Surrogate-model predictions

Crystal	Space group	System	Theory	Remark	Result
zinc-blende GaAs	F-43m	Na on Ga's site next to S on As's site	surrogate HSE06 hybrid DFT	-	binding energy (positive if they attract) (Fermi level at the valence band's top) 0.92 eV
monoclinic hafnium oxide	-	P at the O position adjacent to Fe at the Hf position	surrogate HSE06 hybrid DFT	-	binding energy (positive if they attract) (Fe_Hf(0) + P_O(+7) → Fe_Hf–P_O(+7)) 1.45 eV
c-indium oxide	-	Sn at the In position adjacent to Cl at the O position	ML-estimated HSE06 hybrid DFT	-	binding energy (positive if they attract) (between neutral defects) -0.67 eV
monoclinic ZrO2	P21/c	Al on Zr's site next to In on Zr's site	surrogate HSE06 hybrid DFT	-	binding energy (positive if they attract) (Al_Zr(-1) + In_Zr(-1) → Al_Zr–In_Zr(-2)) 0.02 eV
4H-silicon carbide	P63mc	Ti at the C position adjacent to Ag at the Si position	ML-estimated HSE06 hybrid DFT	-	binding energy (positive if they attract) (Ag_Si(0) + Ti_C(+2) → Ag_Si–Ti_C(+2)) 2.15 eV
IGZO (InGaZnO4)	P2/m	Si at the In position adjacent to Hf at the In position, alloy with ordered site occupancy	ML-predicted HSE06 hybrid DFT	-	binding energy (positive if they attract) (Hf_In(+1) + Si_In(+1) → Hf_In–Si_In(+2)) -0.04 eV
SnO	P4/nmm	Sb migration by the interstitial mechanism, tetragonal, charge +3	estimated r2SCAN meta-GGA	-	migration barrier 1.07 eV
wurtzite AlN	P63mc	Mo on Al's site next to Y on Al's site	ML-estimated HSE06 hybrid DFT	shallow levels aren't counted	transition level above valence band (+1/0) 3.33 eV
anatase (titanium dioxide)	-	Lu at the Ti position adjacent to Al at the Ti position	ML-predicted HSE06 hybrid DFT	-	binding energy (positive if they attract) (Al_Ti(0) + Lu_Ti(+1) → Al_Ti–Lu_Ti(+1)) 0.69 eV
scandium oxide (Sc2O3)	Ia-3	interstitial vanadium diffusion, bixbyite, q = 0	ML-predicted r2SCAN meta-GGA	-	migration barrier 1.83 eV
disilicon dinitride oxide (Si2N2O)	Cmc21	Sr at the Si position adjacent to Mg at the Si position	estimated HSE06 hybrid DFT	shallow levels aren't counted	transition level above valence band (0/-1) 2.1 eV
HZO (HfZrO4)	Pc	Cr at an interstitial site adjacent to Li at the Zr position, alloy with ordered site occupancy	ML-HSE06 hybrid DFT	shallow levels aren't counted	transition level above valence band (-2/-3) 4.64 eV
titanium nitride (TiN)	Fm-3m	vacancy-assisted diffusion of substitutional P on Ti sites, rock-salt	estimated r2SCAN meta-GGA	-	migration barrier 3.44 eV
zinc blende gallium phosphide	-	Li at an interstitial site adjacent to Cd at the Ga position	surrogate HSE06 hybrid DFT	-	binding energy (positive if they attract) (Fermi level at the conduction band's bottom) 0.52 eV
silicon (Si)	Fd-3m	vacancy-assisted diffusion of substitutional F on Si sites, diamond-cubic, q = -1	estimated HSE06 hybrid DFT	-	migration barrier 2.5 eV
α-quartz silica	P3221	Na at an interstitial site adjacent to Cu at an interstitial site	ML-predicted HSE06 hybrid DFT	-	binding energy (positive if they attract) (Cu_i(+2) + Na_i(+1) → Cu_i–Na_i(+3)) -1.44 eV